ML estimates for real and hypothetical materials:

When Lu2Mg5O8 in I4/mmm is calculated with ML-r2SCAN shifted to the HSE06 gap, the birefringence at 589 nm is 0.0194.
We ran ML-r2SCAN shifted to the HSE06 gap on Zn2SiCl8 in C2/m and found that its birefringence at 589 nm is 0.058.
We ran ML-r2SCAN+rVV10 shifted to the HSE06 gap on Ag2CdSiTeSe3 in Cm and found that its birefringence at 589 nm is 0.197.
We ran ML-r2SCAN shifted to the HSE06 gap+SOC on Ba3BiP in P2_1/c and found that its birefringence at 589 nm is 0.31.
We ran ML-r2SCAN shifted to the HSE06 gap on LaAgAsF in P4/nmm and found that its birefringence at 589 nm is 0.49.
When Ba3In2As4 in Pnma is calculated with ML-r2SCAN+rVV10 shifted to the HSE06 gap, the birefringence at 589 nm is 0.30.
We ran ML-r2SCAN+rVV10 shifted to the HSE06 gap on PH19C25BrO4F9 in P-1 and found that its birefringence at 589 nm is 0.28.
When Gd2SiO5 in C2/c is calculated with ML-r2SCAN shifted to the HSE06 gap, the birefringence at 589 nm is 0.027.
When K2BaPdCl6 in I4/mmm is calculated with ML-r2SCAN shifted to the HSE06 gap, the birefringence at 589 nm is 0.173.
We ran ML-r2SCAN+rVV10 shifted to the HSE06 gap on Li2MgGeSe4 in P2_1 and found that its birefringence at 589 nm is 0.039.
We ran ML-r2SCAN shifted to the HSE06 gap on CsAgThO3 in P4/mmm and found that its birefringence at 589 nm is 0.113.
We ran ML-r2SCAN shifted to the HSE06 gap on CaAgPO4 in Cmcm and found that its birefringence at 589 nm is 0.033.